Estimated by a model fitted to DFT

Formula	Method	Remark	Work of separation [J/m²]
P2_1/c La2Si2O7(001) with a F-43m ZnSe(100) overlayer	estimated r²SCAN+rVV10	-	0.74
I4/mmm VNi3(101) with a Pnma PtSi(101) overlayer	estimated r²SCAN+rVV10	-	5.1
R-3m Pt2Te3(0001) with a P-31m Ta2N(0001) overlayer	estimated r²SCAN+rVV10	-	2.22
Cu3Au(111)/Zr-terminated 211 MAX-type Zr2SnC(0001) interface	estimated r²SCAN+rVV10	this method has passed no lab check, and failed one on pairs that react	3.75